Calculated results with some random noise added

approximate HSE06 predicts that the Si interstitial carrying total charge +4 in monoclinic HfO2 has a kinetic barrier to long-range diffusion (within the (1 0 0) plane) of 2.78 eV.
approximate HSE06 gives interstitial S diffusion in BeO in P63mc (wurtzite, charge +2) a migration enthalpy (along [1 1 0]) of 0.9 eV.
approximate r2SCAN gives the +5 state of P on interstitial sites in Ga2O3 in C2/m (β-phase) (remark: In r2SCAN a form with the displaced host atom further from the guest, or the host further rearranged, lies up to 0.2 eV below the lowest compact form) a migration barrier (along [0 1 0]) of 2.63 eV.
approximate HSE06 gives a nearest-neighbor pair of the O vacancy and Ti at a Zr site in monoclinic ZrO2 a (0/-1) level measured from the valence band maximum of 4.73 eV.